Estimates, from a fitted model

# ML-estimated band gap energy [eV]
KTbTe4O10 (#133) | 3.69
Cd0.8Hg0.2BiSe2Br | 1.49
La0.94Eu0.06LuO3 | 4.73
Pb0.9Ba0.1TiO3 | 3.61
FCl | 3.67
AgInK2Br6 (#225) | 2.50
Ru2Rb3Br9 | 1.46
K3PSe0.1S3.9 | 3.32